Machine-learning estimates, not calculations

Formula	Theory	Remark	Work of separation [J/m²]
TaNi3 (100) (Pmmn) on a ZrNi3 (0001) (P6_3/mmc) substrate	ML-predicted r²SCAN+rVV10	-	5
YB6 (111) (Pm-3m) on a CaNb2O4 (010) (Pbcm) substrate	ML-predicted r²SCAN+rVV10	this method failed a lab check: work of separation	0.96
Bi4O7 (010) (P-1) on a TlErS2 (0001) (R-3m) substrate	ML-predicted r²SCAN+rVV10	-	0.6
Co2FeSi (100) (Fm-3m) on a TmNiSb (100) (F-43m) substrate	ML-predicted r²SCAN+rVV10	this method failed a lab check: work of separation	3.22
TiW (100) (Fd-3m) [bcc (100)] on a ZrTe (11-20) (P-6m2) substrate	ML-predicted r²SCAN+rVV10	-	2.37
TaSe3 (10-1) (P2_1/m) on a Ba2PbO4 (112) (I4/mmm) substrate	ML-predicted r²SCAN+rVV10	this method failed a lab check: work of separation	0.4
Ba2Nb5O9 (001) (P4/mmm) on a CrSi2 (10-10) (P6_222) substrate	ML-predicted r²SCAN+rVV10	this method failed a lab check: work of separation	2.03
PdTe2 (0001) (P-3m1) on a NbSi2 (10-11) (P6_222) substrate	ML-predicted r²SCAN+rVV10	-	1.78
Cu (111) (Fm-3m) on a FePt (100) (P4/mmm) substrate	ML-predicted r²SCAN+rVV10	-	3.44
R32 Ni3S2(10-11) on R3m InSe(0001)	ML-predicted r²SCAN+rVV10	this method failed a lab check: work of separation	0.39
ZrTe3 (10-1) (P2_1/m) on a MnPd (101) (P4/mmm) substrate	ML-predicted r²SCAN+rVV10	-	1.83
P4/mmm CuAu(110) on F-43m AlAs(111)A	ML-predicted r²SCAN+rVV10	this method failed a lab check: work of separation	1.64
Fd-3m MgAl2O4(110) on Pa-3 PtP2(110)	ML-predicted r²SCAN+rVV10	-	1.34
Zr3Si (110) (P4_2/n) on a ScPt3 (110) (Pm-3m) substrate	ML-predicted r²SCAN+rVV10	-	5.47
Pnma PdSi(101) on P63/mmc SrIn2P2(0001)	ML-predicted r²SCAN+rVV10	this method failed a lab check: work of separation	2
V (110)/orthorhombic perovskite-type LaGaO3 (010)	ML-predicted r²SCAN+rVV10	this method failed a lab check: a work of adhesion's change between two substrates	4.13
Pd (100) (Fm-3m) on a VRh3 (110) (Pm-3m) substrate	ML-predicted r²SCAN+rVV10	-	4.94
LaCuO2 (01-12) (R-3m) on a BaZrN2 (001) (P4/nmm) substrate	ML-predicted r²SCAN+rVV10	-	0.64
Ti5Se4 (110) (I4/m) on a Ti5Si4 (001) (P4_12_12) substrate	ML-predicted r²SCAN+rVV10	-	2.33
HfRu (110) (Pm-3m) on a TiO2 (101) (I4_1/amd) substrate	ML-predicted r²SCAN+rVV10	this method failed a lab check: work of separation	2.15
AuZn (100) (Pm-3m) on a CdP2 (010) (Pna2_1) substrate	ML-predicted r²SCAN+rVV10	this method failed a lab check: work of separation	1.32
Ce (111)/BaO-terminated cubic perovskite-type BaSnO3 (001)	ML-predicted r²SCAN+rVV10	this method failed a lab check: a work of adhesion's change between two substrates	1.48
Bi2Ir2O7 (110) (Fd-3m) on a BaF2 (110) (Fm-3m) substrate	ML-predicted r²SCAN+rVV10	this method failed a lab check: work of separation	0.78
TiC (100) (Fm-3m) on a Sn (100) (I4_1/amd) substrate	ML-predicted r²SCAN+rVV10	-	1.54
Ni3C (01-12) (R-3c) on a FeP2 (010) (Pnnm) substrate	ML-predicted r²SCAN+rVV10	this method failed a lab check: work of separation	3.47
P63mc GaN(10-10) on R-3m MgCN2(01-12)	ML-predicted r²SCAN+rVV10	-	1.58
Ni3Si (100) (Pm-3m) on a MnSb (10-11) (P6_3/mmc) substrate	ML-predicted r²SCAN+rVV10	-	3.44
TlInS2 (0001) (P6_3/mmc) on a GaP (111)B (F-43m) substrate	ML-predicted r²SCAN+rVV10	-	0.45
Ti2GaN (0001) (P6_3/mmc) on a CaGe2O5 (10-1) (P-1) substrate	ML-predicted r²SCAN+rVV10	this method failed a lab check: work of separation	4.21
Pm-3m PdCu3(111) on F-43m ZnTe(111)B	ML-predicted r²SCAN+rVV10	this method failed a lab check: work of separation	1.12
W (110) (Pm-3n) on a TaN (10-10) (P-6m2) substrate	ML-predicted r²SCAN+rVV10	-	3.95
KBiS2 (10-14) (R-3m) on an YSF (10-10) (P6_3/mmc) substrate	ML-predicted r²SCAN+rVV10	-	0.45